About these data: all values are estimated by a machine-learned model of the named method and are neither calculated nor measured. Some random noise has been added.

Result for the W–Pt complex (WGe–PtSi) in zinc-blende Si0.5Ge0.5 (an ordered alloy), estimated HSE06 level, Eb for neutral pair from neutral constituents (positive = bound): 0.90 eV.
System: the (Re_Si + Cᵢ) complex in zinc-blende SiGe (chemically ordered alloy); functional: estimated HSE06; complex binding energy (energy released on pairing) for neutral pair from neutral constituents: 2.2 eV.
The binding energy of the complex (energy released on pairing) for neutral pair from neutral constituents that estimated HSE06 assigns to interstitial N next to interstitial Ni in diamond cubic Si (Fd-3m) is 1.7 eV.
The binding energy of the complex for neutral pair from neutral constituents (isolated defects minus complex) that estimated HSE06 assigns to Y on Ge's site next to interstitial Al in diamond-cubic Ge (Fd-3m) is 3.4 eV.
